Surrogate-model predictions

Formula; Symmetry; Case; Theory; Remark; Result
AlN; -; Sc_{Al}–Zr_{Al} center; ML-estimated HSE06; shallow levels aren't counted; ε(0/+1) − E_v 4.26 eV
Si; -; F_{Si}–C_{i} center; estimated HSE06; -; binding energy E_b (energy cost of separating the pair) for Fermi energy at the valence band edge 2.44 eV
Ge; -; Al_{Ge}–Te_{Ge} center; ML-estimated HSE06; -; binding energy E_b (energy cost of separating the pair) for Al_{Ge}⁻¹ + Te_{Ge}⁺² -> (Al_{Ge}-Te_{Ge})⁺¹ 0.84 eV
m-ZrO2; -; B_{Zr}–Ta_{Zr} center; surrogate HSE06; -; binding energy E_b (energy cost of separating the pair) for B_{Zr}⁻² + Ta_{Zr}⁰ -> (B_{Zr}-Ta_{Zr})⁻² 0.38 eV
ZnO; -; complex formed by indium at the zinc position and interstitial vanadium; ML-HSE06; -; binding energy E_b (energy cost of separating the pair) for In_{Zn}⁺¹ + vanadium_{i}⁺¹ -> (In_{Zn}-vanadium_{i})⁺² -0.5 eV
zincblende ZnS; -; Co_{i}–H_{i} center; ML-predicted HSE06; -; binding energy E_b (energy cost of separating the pair) for Fermi energy at the conduction band edge 0.72 eV
beta-Ga2O3; -; I_{O}–Zn_{Ga} center; ML-estimated HSE06; shallow levels aren't counted; ε(+1/+2) − E_v 1.07 eV
cubic Y2O3; Ia-3, no. 206; Hf_{Y}–Li_{Y} center; ML-HSE06; -; binding energy E_b (energy cost of separating the pair) for Hf_{Y}⁺¹ + Li_{Y}⁰ -> (Hf_{Y}-Li_{Y})⁺¹ 0.32 eV
GaN; -; K_{Ga}–Ga_{i} center; ML-predicted HSE06; -; binding energy E_b (energy cost of separating the pair) for K_{Ga}⁻² + Ga_{i}⁺³ -> (K_{Ga}-Ga_{i})⁺¹ 4.3 eV
HfZrO4; Pc; Be on Zr's site next to a vacancy of O, an ordered alloy; surrogate HSE06; -; binding energy E_b (energy cost of separating the pair) for Fermi level at the host's own trapped hole's level 1.17 eV
HfO2; Pca21, no. 29; Li_{Hf}–Se_{O} center; ML-estimated HSE06; -; binding energy E_b (energy cost of separating the pair) for neutral pair from neutral constituents 3.91 eV
A-La2O3; -; Ti_{La}–Zr_{La} center; surrogate HSE06; -; binding energy E_b (energy cost of separating the pair) for Ti_{La}⁻¹ + Zr_{La}⁰ -> (Ti_{La}-Zr_{La})⁻¹ 0.32 eV